Surrogate-model predictions

{"formula": "monoclinic HfO2", "sg": "P21/c", "case": "Lu_Hf-N_i pair", "xc": "ML-HSE06", "remark": "shallow levels aren't counted", "transition level above valence band (+1/0) [eV]": 2.24}